Within ML-r²SCAN+rVV10 with HSE06 band edges, the monoclinic SrSiO₃(111̄)/monoclinic Ta₂O₅(111) heterointerface is found to have a hole barrier from SrSiO₃ into Ta₂O₅ of -0.7 eV.
the cubic CaO(100)/tetragonal CuGaSe₂(110) heterointerface was studied in ML-r²SCAN+rVV10 with HSE06 band edges, where its hole barrier from CaO into CuGaSe₂ equals -1.7 eV.
the hexagonal ZnO(112̄0)/cubic Si(100) heterointerface, fit 3 was studied in ML-r²SCAN+rVV10 with HSE06 band edges, where its hole barrier from ZnO into Si equals -2.2 eV.
the monoclinic ScNbO₄(110)/cubic ZrO₂(110) heterointerface was studied in ML-r²SCAN+rVV10 with HSE06 band edges, where its hole barrier from ScNbO₄ into ZrO₂ equals -0.5 eV.
Within ML-r²SCAN+rVV10 with HSE06 band edges, Fm-3m BaS(100) on Pm-3m LaAlO3(110) is found to have a hole barrier from BaS into LaAlO₃ of 1.7 eV.
Within ML-r²SCAN+rVV10 with HSE06 band edges, Pnma Sr2Si(100) on P63/mmc WS2(0001) is found to have a hole barrier from Sr₂Si into WS₂ of 1.1 eV.
Within ML-r²SCAN+rVV10 with HSE06 band edges, the hexagonal GaS(0001)/cubic GaAs(110) heterointerface is found to have a hole barrier from GaS into GaAs of -0.9 eV.
Within ML-r²SCAN+rVV10 with HSE06 band edges, the trigonal GaAsO₄(0001)/loellingite FeAs₂(010) heterointerface is found to have a hole barrier from GaAsO₄ into FeAs₂ of -3.0 eV.
Within ML-r²SCAN+rVV10 with HSE06 band edges, the rhombohedral RbHoS₂(101̄4)/cubic Xe(110) heterointerface (remark: 4f levels left out) is found to have a hole barrier from RbHoS₂ into Xe of 3.1 eV.
the cubic BaF₂(110)/bixbyite Ho₂O₃(100) heterointerface was studied in ML-r²SCAN+rVV10 with HSE06 band edges (remark: 4f levels left out), where its hole barrier from BaF₂ into Ho₂O₃ equals -2.9 eV.
the cubic Cu₃TaSe₄(110)/monoclinic LuNbO₄(010) heterointerface was studied in ML-r²SCAN+rVV10 with HSE06 band edges, where its hole barrier from Cu₃TaSe₄ into LuNbO₄ equals 3.5 eV.
the rhombohedral RbSmSe₂(101̄1)/orthorhombic perovskite YScO₃(110) heterointerface was studied in ML-r²SCAN+rVV10 with HSE06 band edges (remark: 4f levels left out), where its hole barrier from RbSmSe₂ into YScO₃ equals 1.7 eV.
Within ML-r²SCAN+rVV10 with HSE06 band edges, P-4m2 AlInP2(112) [zincblende (110)] on P63/mmc ScAl3C3(10-10) is found to have a hole barrier from AlInP₂ into ScAl₃C₃ of -0.7 eV.
Within ML-r²SCAN+rVV10 with HSE06 band edges, the cubic AlP(110)/cubic ZrO₂(110) heterointerface is found to have a hole barrier from AlP into ZrO₂ of 2.9 eV.
the cubic LiCl(100)/monoclinic Ga₂O₃(100) heterointerface was studied in ML-r²SCAN+rVV10 with HSE06 band edges, where its hole barrier from LiCl into Ga₂O₃ equals 0.3 eV.
Within ML-r²SCAN+rVV10 with HSE06 band edges, the tetragonal AgInSe₂(110)/orthorhombic SnWO₄(010) heterointerface is found to have a hole barrier from AgInSe₂ into SnWO₄ of 0.4 eV.
Within ML-r²SCAN+rVV10 with HSE06 band edges, the SiO₂(001) [P4₁2₁2]/tetragonal PbTiO₃(100) heterointerface is found to have a hole barrier from SiO₂ into PbTiO₃ of -2.2 eV.
the tetragonal MgF₂(110)/hexagonal Si₃N₄(101̄0) heterointerface was studied in ML-r²SCAN+rVV10 with HSE06 band edges, where its hole barrier from MgF₂ into Si₃N₄ equals -4.1 eV.
the hexagonal Sr₃GaN₃(0001)/trigonal La₂O₃(0001) heterointerface, fit 2 was studied in ML-r²SCAN+rVV10 with HSE06 band edges, where its hole barrier from Sr₃GaN₃ into La₂O₃ equals 1.5 eV.
the cubic NaBr(100)/rhombohedral ZnPtF₆(112̄0) heterointerface was studied in ML-r²SCAN+rVV10 with HSE06 band edges, where its hole barrier from NaBr into ZnPtF₆ equals 2.2 eV.
Within ML-r²SCAN+rVV10 with HSE06 band edges, the B1 LiF(100)/bixbyite Ho₂O₃(110) heterointerface (remark: 4f levels left out) is found to have a hole barrier from LiF into Ho₂O₃ of -3.4 eV.
the tetragonal SnO₂(101)/α-SeO₂(100) heterointerface was studied in ML-r²SCAN+rVV10 with HSE06 band edges, where its hole barrier from SnO₂ into SeO₂ equals 0.2 eV.
Within ML-r²SCAN+rVV10 with HSE06 band edges, the orthorhombic Sr₂In₂O₅(100)/monoclinic SrNb₂O₆(010) heterointerface, fit 2 is found to have a hole barrier from Sr₂In₂O₅ into SrNb₂O₆ of 2.3 eV.
Within ML-r²SCAN+rVV10 with HSE06 band edges, the cubic Cs₂PtCl₆(110)/cubic Ge(110) heterointerface is found to have a hole barrier from Cs₂PtCl₆ into Ge of -2.3 eV.